Estimates, from a fitted model

Columns: ML-estimated Debye temperature Θ_D [K]; ML-estimated highest zone-centre phonon frequency [cm⁻¹]
LaC6 is 510 1600
SrHgSe2 is 175 180
SrGa0.76Al0.24Ge is 273 320
CuRh2Se2.8Te1.2 is 189 260
YSnP2 is 310 320
Y2Sn4Mo3 is 300 270
Sr2Cr2As2OF2 is 290 490
TiRhSi is 423 430